Machine-learning estimates for real and hypothetical materials.

At the ML-r²SCAN level, DyCoGa5 (space group P4/mmm) shows a formation energy per atom of -0.46 eV per atom. According to ML-r²SCAN, Al1 K1 O8 Se2 (space group No. 12) has a formation energy per atom of -1.49 eV per atom. At the ML-r²SCAN level, Ru3 W1 (space group No. 139) shows a formation energy per atom of 0.01 eV per atom. According to ML-r²SCAN, C2 Fe1 Th2 (space group No. 139) has a formation energy per atom of -0.31 eV per atom. At the ML-GGA-PBEsol level, Ti2AlN (space group R-3m) shows a formation energy per atom of -1.22 eV per atom. At the ML-r²SCAN level, Mo2 O7 Rb2 (space group No. 14) shows a formation energy per atom of -2.23 eV per atom. According to ML-r2SCAN+rVV10, Al2 I8 Mg1 (space group No. 12) has a formation energy per atom of -0.87 eV per atom. According to ML-r²SCAN, Ag1 Al1 Ga2 (space group No. 63) has a formation energy per atom of 0.09 eV per atom. At the ML-r2SCAN+rVV10 level, I5 O8 Te12 W5 (space group No. 4) shows a formation energy per atom of -0.86 eV per atom. According to ML-r²SCAN, Al2 Ba1 Ni1 (space group No. 62) has a formation energy per atom of -0.35 eV per atom. At the ML-r²SCAN level, Ge2 Mn5 N14 Si1 Zn6 (space group No. 1) shows a formation energy per atom of -0.40 eV per atom. According to ML-r²SCAN, Ca1 O14 P2 Sr2 Tc2 (space group No. 82) has a formation energy per atom of -2.46 eV per atom.